orthorhombic Ti3ZrN (010) (space group Cmcm, #63); ML-r²SCAN; surface energy σ 1.95 J/m2
NaTaI6 homobilayer; ML-r2SCAN+rVV10 (remark: this method failed a lab check); reversible work of separation per unit interface area 0.224 J/m2